Values estimated by a neural network for possibly hypothetical materials (not calculations)

Formula; Functional; Remark; Interface separation energy [J m-2]
Pnnm PtGe2 (010) on a Pm-3m YZn (100) substrate; ML-r2SCAN+rVV10; this method failed a lab check; 3.2
Fm-3m MnS(100) on P42/mnm GeO2(100), fit 3; ML-r2SCAN+rVV10; this method failed a lab check; 0.6
Fddd Ag2SO4 (001) on a Fd-3m Si (100) substrate; ML-r2SCAN+rVV10; this method failed a lab check; 1.7
P4/mmm NbRu(101) on Pm-3m Po(100); ML-r2SCAN+rVV10; this method failed a lab check; 2.4
Fm-3m Pd (111) on a R-3 NaBiO3 (0001) substrate; ML-r2SCAN+rVV10; this method failed a lab check; 1.1
I-42d CuAlS2 (110) on a P42/nmc ZrO2 (001) substrate, coincidence cell 2; ML-r2SCAN+rVV10; this method failed a lab check; 1.2
P2/c ZnWO4(010) on R-3c Ga2O3(10-11), fit 2; ML-r2SCAN+rVV10; this method failed a lab check; 1.1
P-3m1 Pd3P2S8 (0001) on an Imma Zn2SnO4 (001) [spinel (100)] substrate; ML-r2SCAN+rVV10; this method failed a lab check; 0.4
Pm-3m Ba3SnO (100) on a Fm-3m MgS (100) substrate; ML-r2SCAN+rVV10; this method failed a lab check; 0.7
Pm-3m PbTiO3 (110) on a P4/nmm Bi2OS2 (001) substrate; ML-r2SCAN+rVV10; this method failed a lab check; 0.7
P4/mmm FePt(001) on Pnma TiB(210), fit 2; ML-r2SCAN+rVV10; this method failed a lab check; 4.7
Fm-3m NaCl (110) on a P-3m1 Ge2Sb2Te5 (0001) substrate; ML-r2SCAN+rVV10; this method failed a lab check; 0.2
I4/mmm Sm2O2Te(103) on I-42d CuInSe2(110); ML-r2SCAN+rVV10; this method failed a lab check; 0.8
P4/nmm Ba2OTe (001) on a Fm-3m Al (100) substrate; ML-r2SCAN+rVV10; this method failed a lab check; 0.5
I4/mcm Ta2Si(101) on P63mc AlN(10-10); ML-r2SCAN+rVV10; this method failed a lab check; 2.6
Fm-3m SrCl2 (110) on an Ibam SiS2 (100) substrate; ML-r2SCAN+rVV10; this method failed a lab check; 0.2
Fm-3m CaSe (100) on a Pm-3m BaSnO3 (100) substrate, coincidence cell 3; ML-r2SCAN+rVV10; this method failed a lab check; 1.3
P42/mnm MoO2 (100) on an I41/a SrWO4 (001) substrate; ML-r2SCAN+rVV10; this method failed a lab check; 0.9
R-3m B6P (10-11) on a Fd-3m Ge (110) substrate, coincidence cell 2; ML-r2SCAN+rVV10; this method failed a lab check; 2.8
P-3m1 MgCl2 (0001) on a Fm-3m Au (111) substrate; ML-r2SCAN+rVV10; this method failed a lab check; 0.4
I4/m Nb5Te4 (110) on a P21/c Ba2TiO4 (10-1) substrate; ML-r2SCAN+rVV10; this method failed a lab check; 0.8
Pnnm CuSe2 (101) on a Pca21 ZrO2 (210) substrate, coincidence cell 2; ML-r2SCAN+rVV10; this method failed a lab check; 0.7
Cmmm Ta5B6(010) on P6322 BaAl2O4(0001); ML-r2SCAN+rVV10; this method failed a lab check; 2.1
I4/mmm CsAuCl3(112) on R-3m Sb2Te3(0001); ML-r2SCAN+rVV10; this method failed a lab check; 0.2
C2/c Ta2O5 (100) on a Pna21 MgSiN2 (010) substrate; ML-r2SCAN+rVV10; this method failed a lab check; 3.0
I4/mmm TaNi2 (112) on an I41/a ZrGeO4 (001) substrate; ML-r2SCAN+rVV10; this method failed a lab check; 2.2
P63/mmc Ti2AlC (0001) on a P4/mmm BaNb7O9 (001) substrate; ML-r2SCAN+rVV10; this method failed a lab check; 2.6
F-43m ZnTe (110) on a P63/mmc WS2 (0001) substrate; ML-r2SCAN+rVV10; this method failed a lab check; 0.2
P4/mmm PdHg(111) on P63/mmc LaSeF(10-10); ML-r2SCAN+rVV10; this method failed a lab check; 0.6
P31c Si3N4 (10-10) on an Ama2 Sr2GeSe4 (100) substrate; ML-r2SCAN+rVV10; this method failed a lab check; 1.3
Fm-3m DyH2 (111) on a P63/mmc NbSe2 (0001) substrate; ML-r2SCAN+rVV10; this method failed a lab check; 1.9
F-43m SiC (110) on a F-43m CdS (110) substrate; ML-r2SCAN+rVV10; this method failed a lab check; 1.4